Within ML-HSE06, AcVO₄ (I4₁/amd) is found to have a static dielectric constant of 11.0.

Within ML-r²SCAN, amorphous (Sc₂O₃)₀.₂₇₄(SiO₂)₀.₃₉₅(HfO₂)₀.₃₃₁ (remark: a learned potential made the glass) is found to have an ε(0) of 13.2.